Machine-learning estimates, not calculations

We ran surrogate r²SCAN+rVV10 on I4/mcm W5Si3(110) on I4/mcm Ir3Si(101) and found that its work of separation is 5 J/m². We ran surrogate r²SCAN+rVV10 on Im-3m Na(100) on I-42d ZnSnAs2(110) (remark: this method failed a lab check: work of separation) and found that its work of separation is 1.2 J/m². When I4/m Nb5Se4(100) on P4/nmm InBi(001) is calculated with surrogate r²SCAN+rVV10, the work of separation is 0.4 J/m². We ran surrogate r²SCAN+rVV10 on Pnma LaScO3(100) on R3c BiFeO3(11-20) and found that its work of separation is 2.9 J/m². We ran surrogate r²SCAN+rVV10 on I-42d AgGaS2(101) on F-43m ScNiSb(110) and found that its work of separation is 1.6 J/m². When the CuTe(001) (Pmmn)/BaSnO3(110) (Pm-3m) interface is calculated with surrogate r²SCAN+rVV10 (remark: this method failed a lab check: work of separation), the work of separation is 0.4 J/m². When the In(101) (I4/mmm)/AlSb(111)B (F-43m) interface is calculated with surrogate r²SCAN+rVV10 (remark: this method failed a lab check: work of separation), the work of separation is 0.9 J/m². We ran surrogate r²SCAN+rVV10 on Pm-3m CoGa(110) on R32 Ni3Se2(10-11) and found that its work of separation is 2 J/m².